Q: What does ML-r²SCAN+rVV10 give for non-crystalline Ga2O3/ZnO-doped SnO2 (14.9 mol% Ga2O3 and 8 mol% ZnO) (remark: a learned potential made the glass)?
A: The Young's modulus E is 129 GPa.